Estimated by a model fitted to DFT

Within surrogate r²SCAN+rVV10, orthorhombic GdScO₃(100) covered by cubic SnTe(110) is found to have an ideal work of separation (W_sep) of 0.57 J m⁻².
cubic LaPb₃(100) covered by cubic TiN(100) was studied in surrogate r²SCAN+rVV10, where its ideal work of separation (W_sep) equals 1.17 J m⁻².
Within surrogate r²SCAN+rVV10, cubic MgSe₂(100) covered by monoclinic Ba₃P₁₄(010) is found to have an ideal work of separation (W_sep) of 0.38 J m⁻².
cubic SrO(100) covered by hexagonal BaAl₂O₄(0001) was studied in surrogate r²SCAN+rVV10, where its ideal work of separation (W_sep) equals 1.53 J m⁻².
Within surrogate r²SCAN+rVV10, cubic Y₂C₃(110) covered by cubic Ti₃AlN(110) is found to have an ideal work of separation (W_sep) of 4.11 J m⁻².
Within surrogate r²SCAN+rVV10, rhombohedral Ti₅Al₂C₃(0001) covered by cubic NdB₆(111) is found to have an ideal work of separation (W_sep) of 3.68 J m⁻².
Within surrogate r²SCAN+rVV10, tetragonal TiAl(110) covered by cubic Nb(100) is found to have an ideal work of separation (W_sep) of 3.63 J m⁻².
cubic CuI(100) covered by tetragonal GeO₂(100) was studied in surrogate r²SCAN+rVV10, where its ideal work of separation (W_sep) equals 0.37 J m⁻².
tetragonal Mo₂N(001) covered by cubic RuAl(100) was studied in surrogate r²SCAN+rVV10, where its ideal work of separation (W_sep) equals 6.04 J m⁻².
Within surrogate r²SCAN+rVV10, orthorhombic HfSi(110) covered by cubic NbRh₃(100) is found to have an ideal work of separation (W_sep) of 4.3 J m⁻².
orthorhombic PtSi(100) covered by rhombohedral Ni₃S₂(101̄1) was studied in surrogate r²SCAN+rVV10, where its ideal work of separation (W_sep) equals 1.63 J m⁻².
Within surrogate r²SCAN+rVV10, orthorhombic ZrSi₂(010) covered by orthorhombic Ta₃S₂(010) is found to have an ideal work of separation (W_sep) of 1.52 J m⁻².
Within surrogate r²SCAN+rVV10, triclinic HfZrO₄(101) [baddeleyite (-101)] covered by tetragonal Hf₃Te₂(001) (remark: this method failed a lab check: work of separation) is found to have an ideal work of separation (W_sep) of 0.37 J m⁻².
Within surrogate r²SCAN+rVV10, P4132 Nb3Al2C(110) on Pbcn V2C(110) is found to have an ideal work of separation (W_sep) of 4.92 J m⁻².
Within surrogate r²SCAN+rVV10, P4/mmm MnPd(110) on P63mc GaN(10-10) (remark: this method failed a lab check: work of separation) is found to have an ideal work of separation (W_sep) of 2.2 J m⁻².
Within surrogate r²SCAN+rVV10, hexagonal V₂GaC(0001) covered by hexagonal WC(101̄0) is found to have an ideal work of separation (W_sep) of 6.37 J m⁻².
Within surrogate r²SCAN+rVV10, Fd-3m LaRu2(110) on Fm-3m Li3Sb(110) (remark: this method failed a lab check: work of separation) is found to have an ideal work of separation (W_sep) of 1.9 J m⁻².
rhombohedral ZnSnF₆(011̄2) covered by cubic Ni₃Si(110) was studied in surrogate r²SCAN+rVV10 (remark: this method failed a lab check: work of separation), where its ideal work of separation (W_sep) equals 0.87 J m⁻².
monoclinic Lu₂Si₂O₇(010) covered by tetragonal SnO₂(110) was studied in surrogate r²SCAN+rVV10, where its ideal work of separation (W_sep) equals 1.2 J m⁻².
I4/mmm TiGa3(112) on P42/nmc HfO2(100) was studied in surrogate r²SCAN+rVV10 (remark: this method failed a lab check: work of separation), where its ideal work of separation (W_sep) equals 1.39 J m⁻².
Within surrogate r²SCAN+rVV10, cubic TmAu(111) covered by cubic TiC(100) is found to have an ideal work of separation (W_sep) of 2.23 J m⁻².
Within surrogate r²SCAN+rVV10, Sr(111) on PtSi(111) (MnP structure) (remark: this method has passed no lab check, and failed one on pairs that react) is found to have a separation work of 2.26 J m⁻².
tetragonal CoPt(001) covered by orthorhombic Ga(001) was studied in surrogate r²SCAN+rVV10, where its ideal work of separation (W_sep) equals 3.92 J m⁻².
tetragonal MoB(001) covered by tetragonal V₃S(110) was studied in surrogate r²SCAN+rVV10, where its ideal work of separation (W_sep) equals 4.15 J m⁻².
Within surrogate r²SCAN+rVV10, monoclinic Ga₂O₃(100) covered by orthorhombic PtGe₂(010) (remark: this method failed a lab check: work of separation) is found to have an ideal work of separation (W_sep) of 0.94 J m⁻².
Within surrogate r²SCAN+rVV10, cubic LaRh₂(111) covered by cubic Sc₃InN(111) is found to have an ideal work of separation (W_sep) of 2.71 J m⁻².
Cmcm ZrSi2(001) on Fm-3m NaBr(100) was studied in surrogate r²SCAN+rVV10 (remark: this method failed a lab check: work of separation), where its ideal work of separation (W_sep) equals 0.36 J m⁻².
tetragonal CuAlSe₂(110) covered by cubic ScPt₃(110) was studied in surrogate r²SCAN+rVV10 (remark: this method failed a lab check: work of separation), where its ideal work of separation (W_sep) equals 2.1 J m⁻².
Within surrogate r²SCAN+rVV10, cubic Ca₂Ta₂O₇(110) covered by orthorhombic K₂PtS₂(001) is found to have an ideal work of separation (W_sep) of 0.53 J m⁻².
Within surrogate r²SCAN+rVV10, monoclinic TaON(100) covered by cubic ZrB₁₂(110) (remark: this method failed a lab check: work of separation) is found to have an ideal work of separation (W_sep) of 2.19 J m⁻².
orthorhombic YF₃(010) covered by hexagonal VP(101̄0) was studied in surrogate r²SCAN+rVV10 (remark: this method failed a lab check: work of separation), where its ideal work of separation (W_sep) equals 0.29 J m⁻².
tetragonal PtS(112) covered by cubic Ge(100) was studied in surrogate r²SCAN+rVV10, where its ideal work of separation (W_sep) equals 1.83 J m⁻².